1. K2RhBr5 in Cmcm: ML-r2SCAN+rVV10 effective mass of electrons 0.92 m0
2. Pt7Al2Sn in I4/mmm, No. 139: ML-r²SCAN E_f -0.69 eV/atom
3. (101)-oriented NaIn3P2Se2 surface in P-4m2, No. 115, from the bulk band edges: ML-HSE06 valence band maximum below the vacuum level 5.43 eV
4. Sc4C3 (110)/SrHfO3 (001): ML-r2SCAN+rVV10 with HSE06 band edges valence band lineup (Sc4C3 measured from SrHfO3) 4.44 eV
5. Si-Ga-Ge glass (20 at.% Ga and 16 at.% Ge, balance Si): ML-r2SCAN+D3 (remark: a learned potential made the glass) estimated energy gap excluding band tails 1.71 eV
6. Sc2Ga6Cu2S11 in P-1, No. 2: ML-HSE06+D3 estimated VBM–CBM gap 2.14 eV
7. BaMg3In2 in P63/mmc: ML-r²SCAN E_f -0.30 eV/atom
8. Li4WO5 in P-1, No. 2, cobalt on the lithium site (Co_Li): ML-HSE06 (remark: further charges may be stable) (+/0) level relative to the valence band maximum 4.08 eV
9. CoAl(110) on YAlO3(100) (orthorhombic perovskite structure): ML-r2SCAN+rVV10 with HSE06 band edges Schottky barrier Φn 3.23 eV
10. Hf-Mg-La-O glass (cation ratio Hf:Mg:La = 84:13:3): ML-r²SCAN (remark: a learned potential made the glass) static dielectric constant 18.8
11. Ac3CeSi2Pd2O12 in P21/c, No. 14: ML-r²SCAN ion-clamped dielectric constant 4.82
12. Ca3Rh2Si3O12 in Ia-3d, No. 230, Ca/Rh site exchange, charge: 0: ML-r²SCAN E_f (close antisite pair) 2.71 eV
13. ScPO4 (100)/MgAl2O4 (110): ML-r2SCAN+rVV10 with HSE06 band edges valence band lineup (ScPO4 measured from MgAl2O4) -0.60 eV
14. RbCu2VS4 in Ama2, No. 40, magnesium on the copper site (Mg_Cu): ML-DD-RSH-CAM (remark: further charges may be stable) (+/0) level relative to the valence band maximum 0.67 eV
15. (103)-oriented Ca6MgGa2 surface in Immm, No. 71: ML-r²SCAN γ_surf 0.62 J/m²
16. InPSb (Sb fraction 0.125)/In0.625Al0.25Ga0.125As heterojunction on InP(001): ML-HSE06 + spin-orbit coupling (remark: this method failed a lab check) conduction band lineup (In0.625Al0.25Ga0.125As measured from InP0.875Sb0.125) -0.02 eV
17. Bi (01-12) on In2O3 (110): ML-r2SCAN+rVV10 (remark: this method failed a lab check) work of separation 0.85 J/m²
18. BaNa2F4 in Pnma: ML-r²SCAN modulus of rigidity 24.7 GPa
19. Sn3SeS5 in Pnma: ML-r²SCAN high-frequency dielectric constant ε∞ (r2SCAN) 7.37
20. NbO (110) on CsBr (110): ML-r2SCAN+rVV10 (remark: this method failed a lab check) work of separation 0.60 J/m²
21. InAs/Zn0.6875Cd0.3125Se0.8125Te0.1875 heterojunction on InP(001): ML-HSE06 + spin-orbit coupling (remark: this method failed a lab check) valence band lineup (InAs measured from Zn0.6875Cd0.3125Se0.8125Te0.1875) 0.70 eV
22. Cs4Rb2Si2WSe2S8 in P3m1, No. 156: ML-r2SCAN+rVV10 estimated VBM–CBM gap 1.25 eV
23. ZnScGaZrN4 in R3m, Ga vacancy: ML-r2SCAN with HSE06 band edges (remark: further charges may be stable) (+/0) level relative to the valence band maximum 0.77 eV
24. Y2S3O12 in Cmm2, No. 35, magnesium on the yttrium site (Mg_Y): ML-r2SCAN with HSE06 band edges (remark: further charges may be stable) (0/-) level relative to the valence band maximum 1.95 eV